At the ML-RPBE level, the (212) surface of TaAl5Zn7In2Ni4Pt (P4/mmm) shows a DFT-RPBE adsorption energy E_ads of O of -1.42 eV.

According to ML-RPBE, the AgAu₂Ba₂ (015) surface (Immm) has a DFT-RPBE adsorption energy E_ads of N of 0.88 eV.

At the ML-RPBE level, the Mo₂O₂₆W₄Y₅ (010) surface (P1) shows a DFT-RPBE adsorption energy E_ads of H of -1.28 eV.

At the ML-BEEF-vdW, on RPBE's structures level, the N₂TiY (0001) surface (P6₃/mmc) shows a CH₃ adsorption energy (BEEF-vdW) of -0.23 eV.

According to ML-RPBE, the Co₃RuSc₂Tm₆Zn₁₂ (211) surface (F4̄3m) has a DFT-RPBE adsorption energy E_ads of H of -0.77 eV.

According to ML-r²SCAN, the BaMo₂O₆ (012) surface (P2₁2₁2₁) has a meta-GGA (r2SCAN) adsorption energy for *H of -0.39 eV.

At the ML-RPBE level, the V₅W₃ (130) surface (Cmmm) shows a RPBE adsorption energy of NH of -1.51 eV.

According to ML-r²SCAN, the CoNa₆Se₄ (112̄0) surface (P6₃mc) has a meta-GGA (r2SCAN) adsorption energy for *F of -0.71 eV.